Estimates, from a fitted model

By comparison, the ML-estimated thermal conductivity of NaNd2Tl3S5 is 0.78 W/(m K).